{"compound": "As5Ni2Pd", "space_group": "I4/mcm", "method": "ML-DFT (r2SCAN)", "predicted band gap [eV]": 0.00}
{"compound": "Ba2 Ca1 O5", "space_group": "#139", "method": "ML-DFT (r2SCAN)", "predicted band gap [eV]": 2.33}